According to ML-r2SCAN, Tl3CuO (space group Cmcm) has an electron-phonon resistivity at 300 K of 63 micro-ohm cm.

At the ML-r2SCAN+rVV10 with HSE06 band edges level, a CuAu(101)/wurtzite-type ZnO(11−20) stack shows an Ec − EF at the interface of 0.38 eV.

At the ML-r2SCAN+rVV10 with HSE06 band edges level, a Sc5Ge3(0001) contact to triclinic HfZrO4(001) [baddeleyite (001)] (remark: this method failed a lab check) shows an Ec − EF at the interface of 0.74 eV.

At the ML-r2SCAN+rVV10 level, amorphous Sn57S39Zn4 oxide (remark: a learned potential made the glass) shows a mass density of 4.77 g/cm^3.

At the ML-r2SCAN level, the NdAl3(BO3)4 (10-11) surface (space group R32) shows an E_surf of 1.24 J/m2.

At the ML-r2SCAN with hybrid band edges level, the 4H-SiC/amorphous In0.5Y0.5O1.09N0.27 interface (remark: a learned potential made the glass; this method failed a lab check) shows a conduction band lineup (In0.5Y0.5O1.09N0.27 measured from 4H-SiC) of -1.62 eV.

According to ML-HSE06, CaLaTiNbO4N2 (space group P21) has an ε(0) of 87.

At the ML-r2SCAN with hybrid band edges level, amorphous LaO2 on InAlAs2 (remark: a learned potential made the glass; this method failed a lab check) shows a conduction band lineup (LaO2 measured from InAlAs2) of 1.90 eV.

According to an ML model of a dielectric-dependent hybrid with spin–orbit coupling, a β-(Al0.125Ga0.875)2O3/β-(In0.25Ga0.75)2O3 heterostructure on a (−201) β-Al1.5In0.5O3 substrate (remark: this method failed a lab check) has a valence band lineup (β-Al0.25Ga1.75O3 measured from β-In0.5Ga1.5O3) of -0.33 eV.

At the ML-r2SCAN+U and HSE06 level, Sr2LaCoO5 (space group Pna21) shows an ε(0) of 19.7.

According to ML-r2SCAN, In4PbGa3 (space group P3m1) has an electron-phonon resistivity at 300 K of 30.3 micro-ohm cm.

At the ML-r2SCAN with HSE06 band edges level, the Li vacancy (V_Li) in Li7TaO6 (space group R3) (under the most favorable growth conditions for the defect) (remark: further charges may be stable) shows a formation energy ΔEf with the Fermi level at the center of the bandgap of -0.30 eV.

At the ML-r2SCAN level, TiAl3 on InGaAs2(001) shows an interface energy per unit area of 0.86 J/m2.

According to ML-r2SCAN, Ba3SrSn2O6 (space group P-3m1) has a r2SCAN-calculated ε_inf of 4.37.

According to ML-r2SCAN+rVV10 with HSE06 band edges, Fm-3m HfC(100) on P213 ZrOS(110) (remark: this method failed a lab check) has an Ec − EF at the interface of 1.27 eV.

At the ML-r2SCAN level, OsRh on amorphous HfSiO4 with 7 O/nm² between them (remark: a learned potential made the glass; this method failed a lab check) shows an effective work function (EWF) of 6.11 eV.

According to ML-r2SCAN, the SrMnFeP2 (001) surface (space group I-4m2) has a vacuum work function of 1.47 eV.

At the ML-r2SCAN+rVV10 with HSE06 band edges level, the ZnRh2O4(110)/MoSe2(0001) heterointerface shows a valence band lineup (ZnRh2O4 measured from MoSe2) of -0.69 eV.

At the ML model of the study of a defect (r2SCAN, against HSE06's band edges) level, In-site Sn (Sn_In) in K2TlIn3O6 (space group C2/m) (remark: further charges may be stable) shows a defect formation energy (DFE) with EF at the center of the band gap, under defect-favoring growth conditions of 0.10 eV.

At the ML-r2SCAN level, CaScAlCdSe5 (space group P1) shows a clamped-ion dielectric permittivity ε(∞) of 6.54.

According to ML-r2SCAN on a learned potential's paths, Zr vacancy (V_Zr) diffusion in Zr5Cd2B8Bi (space group P3m1) (path: the easiest) has a migration barrier of 2.93 eV.

At the ML-r2SCAN with HSE06 band edges level, N on O's site in YOF (space group P4/nmm) (remark: further charges may be stable) shows a charge-state transition level (0/-1) referenced to the VBM of 2.26 eV.

According to an ML model of a dielectric-dependent hybrid with spin–orbit coupling, a β-(Sc0.75Y0.25)2O3/β-Al0.75In0.5Ga0.75O3 heterostructure on a (001) β-Ga2O3 substrate (remark: this method failed a lab check) has a conduction band lineup (β-Al0.75In0.5Ga0.75O3 measured from β-Sc1.5Y0.5O3) of -1.71 eV.

According to ML-r2SCAN, the neutral Sn vacancy (V_Sn) in Ta5Sn3 (space group P1) (Sn-rich limit) has a defect formation enthalpy ΔHf of 2.29 eV.